Machine-learning estimates, not calculations

Crystal, Symmetry, Case, Method, Remark, Result
germanium, -, Au_Ge–Ga_Ge center, estimated HSE06, -, "binding energy ((Au_Ge-Ga_Ge)^0 formed from Au_Ge^0 + Ga_Ge^- + h⁺, isolated defects minus complex) 0.51 eV"
HZO, Pc, "B_Hf–H_i center, compositionally ordered alloy", ML-estimated HSE06, -, "binding energy (neutral pair from neutral constituents, isolated defects minus complex) 5.42 eV"
β-silicon nitride, -, "C diffusing interstitially, q = 0", ML-estimated HSE06, -, migration barrier 1.14 eV
ZrO2, P21/c, "B migration by the interstitial mechanism, monoclinic, charge -1", ML-predicted r2SCAN, -, migration barrier 1.75 eV
alpha-Al2O3, R-3c, C on O's site next to Sn on Al's site, ML-predicted HSE06, shallow levels aren't counted, E(3+/4+) - E_VBM 1.33 eV
rhombohedral yttrium oxyfluoride, -, "Si diffusing interstitially, q = -2", estimated HSE06, -, migration barrier 1.61 eV
zincblende boron arsenide, -, "diffusion of the Ta_B-V_B complex, q = -1", ML-predicted r2SCAN, -, migration barrier 3.67 eV
o-hafnium oxide, Pca21, C_Hf–Lu_Hf center, surrogate HSE06, shallow levels aren't counted, E_CBM - E(3-/-) 1.61 eV
gallium nitride, -, Si_Ga–V_N center, ML-estimated HSE06, -, "binding energy ((Si_Ga-V_N)^4+ formed from Si_Ga^+ + V_N^3+, isolated defects minus complex) -1.58 eV"
bixbyite In2O3, Ia-3, Ca on In's site next to a vacancy of In, ML-estimated HSE06, -, "binding energy ((Ca_In-V_In)^- formed from Ca_In^- + V_In^0, isolated defects minus complex) 0.55 eV"
rutile tin dioxide, -, "diffusion of the Mn_Sn-V_Sn complex, q = -1", estimated r2SCAN, -, migration barrier 3.25 eV
wurtzite AlN, P63mc, Na on Al's site next to interstitial C, ML-predicted HSE06, shallow levels aren't counted, E(2-/-) - E_VBM 3.53 eV
zincblende zinc sulfide, -, "diffusion of the Sr_Zn-V_Zn complex, q = -2", ML-estimated r2SCAN, -, migration barrier 1.88 eV
4H-silicon carbide, -, B_Si–Pt_C center, estimated HSE06, -, "binding energy (Fermi level in the middle of the gap, isolated defects minus complex) 2.06 eV"
hexagonal lanthanum oxide, -, Ba_La–Hf_La center, ML-HSE06, shallow levels aren't counted, E(2-/0) - E_VBM 4.97 eV
magnesium oxide, -, Be_Mg–F_i center, ML-estimated HSE06, -, "binding energy ((Be_Mg-F_i)^0 formed from Be_Mg^0 + F_i^0, isolated defects minus complex) 0.96 eV"
zinc-blende SiGe, F-43m, "Sc on Si's site next to a vacancy of Si, an ordered alloy", ML-HSE06, shallow levels aren't counted, acceptor ionization energy (-/0) 0.36 eV
GaP, F-43m, "Cd migration by the interstitial mechanism, zinc-blende, charge +2", ML-predicted r2SCAN, -, migration barrier 0.69 eV
β-Ga2O3, C2/m, Mn on Ga's site next to Si on Ga's site, estimated HSE06, -, "binding energy ((Mn_Ga-Si_Ga)^+ formed from Mn_Ga^0 + Si_Ga^+, isolated defects minus complex) 0.07 eV"
orthorhombic disilicon dinitride oxide, -, "C diffusing interstitially, q = -2", estimated r2SCAN, -, migration barrier 2.18 eV
hexagonal boron nitride, -, Ga_B–H_i center, ML-HSE06, shallow levels aren't counted, E(-/+) - E_VBM 2.96 eV
CuAu-I ordered GaInAs2, P-4m2, "F_As–Co_i center, compositionally ordered alloy", ML-estimated HSE06, shallow levels aren't counted, E(+/2+) - E_VBM 0.04 eV
silicon, -, F_i–Li_i center, ML-estimated HSE06, -, "binding energy ((F_i-Li_i)^2+ formed from F_i^+ + Li_i^+, isolated defects minus complex) -0.14 eV"
TiO2, I41/amd, "Cl migration by the vacancy mechanism, anatase, on O's site, paired with a vacancy of O, charge +1", estimated r2SCAN, -, migration barrier 2.74 eV
rutile germanium dioxide, -, "Ca diffusing interstitially, q = +2", ML-estimated r2SCAN, -, migration barrier 0.45 eV
indium phosphide, -, Ga_P–H_i center, ML-predicted HSE06, -, "binding energy (neutral pair from neutral constituents, isolated defects minus complex) 1.63 eV"
wurtzite beryllium oxide, -, "Y diffusing interstitially, q = +1", surrogate r2SCAN, -, migration barrier 1.13 eV
zircon-type hafnium silicate, -, In_Si–W_Hf center, ML-estimated HSE06, -, "binding energy (Fermi level in the middle of the gap, isolated defects minus complex) 0.73 eV"
α-quartz silica, -, Sr_Si–Na_i center, estimated HSE06, -, "binding energy ((Sr_Si-Na_i)^- formed from Sr_Si^2- + Na_i^+, isolated defects minus complex) 2.69 eV"
rocksalt tantalum carbide, -, diffusion of the Bi_Ta-V_Ta complex, surrogate r2SCAN, -, migration barrier 4.88 eV
aluminum arsenide, -, Zr_Al–C_i center, ML-predicted HSE06, shallow levels aren't counted, acceptor ionization energy (-/0) 1.11 eV
ZnTe (zinc telluride), #216, "vacancy-mediated B diffusion on the Zn sublattice, zinc-blende, charge state -1", estimated r2SCAN, -, migration barrier 1.89 eV